Output of a DFT surrogate:

We ran ML-r2SCAN+rVV10 with HSE06 band edges on the AlF3(01-12)/Te2SO7(010) heterointerface and found that its valence offset (film less substrate) is -2.44 eV.
We ran ML-r2SCAN+rVV10 with HSE06 band edges on the YI3(0001)/LaSeF(0001) heterointerface and found that its valence offset (film less substrate) is -2.15 eV.
We ran ML-r2SCAN+rVV10 with HSE06 band edges on the SrGd2O4(001)/Al2TiO5(010) heterointerface (remark: 4f levels left out) and found that its valence offset (film less substrate) is 0.96 eV.
We ran ML-r2SCAN+rVV10 with HSE06 band edges on the cubic HfO2(111)/Y6WO12(01-12) heterointerface and found that its valence offset (film less substrate) is -0.15 eV.
When the TeO2(101)/ZnSe(100) heterointerface is calculated with ML-r2SCAN+rVV10 with HSE06 band edges, the valence offset (film less substrate) is -1.94 eV.
We ran ML-r2SCAN+rVV10 with HSE06 band edges on the CaO(100)/cubic MgF2(111) heterointerface and found that its valence offset (film less substrate) is 4.44 eV.
When the SrN6(011)/PdP2O6(210) heterointerface is calculated with ML-r2SCAN+rVV10 with HSE06 band edges, the valence offset (film less substrate) is 0.22 eV.
We ran ML-r2SCAN+rVV10 with HSE06 band edges on the XeF4(100)/BaCu2Se2(001) heterointerface and found that its valence offset (film less substrate) is -2.52 eV.
When R-3 CrCl3(0001) on Fd-3m Si(100) is calculated with ML-r2SCAN+rVV10 with HSE06 band edges, the valence offset (film less substrate) is -2.70 eV.
When C2221 Y3TaO7(100) on Pm-3m Ca3BiN(110) is calculated with ML-r2SCAN+rVV10 with HSE06 band edges, the valence offset (film less substrate) is -4.26 eV.
When the BaO(100)/Ag2BaGeS4(001) heterointerface is calculated with ML-r2SCAN+rVV10 with HSE06 band edges, the valence offset (film less substrate) is -0.17 eV.
We ran ML-r2SCAN+rVV10 with HSE06 band edges on P63/m PrBr3(10-10) on I41/a SrWO4(112) (remark: 4f levels left out) and found that its valence offset (film less substrate) is 1.33 eV.